# Output of a DFT surrogate for real and hypothetical materials (not first-principles results)

- Sc3Sb2 (scandium antimonide) [P2_1/c]: ML-r2SCAN meta-GGA B0 71 GPa
- Ta2MoC2 (tantalum molybdenum carbide) [R3m]: ML-r2SCAN, from the Fermi surface average Drude plasma frequency 4.6 eV